Q: What does ML-r2SCAN+rVV10 give for ThLa3Ge4Te7As6 (space group Cmmm, no. 65)?
A: The Fermi-level density of states is 0.253 per eV per atom.

Task: estimate the ML-r2SCAN+rVV10 shifted to the HSE06 gap result for C10H8TeBr4As2 (space group Cm).
Answer: optical absorption edge at 1 μm⁻¹ (direct transitions only) 2.60 eV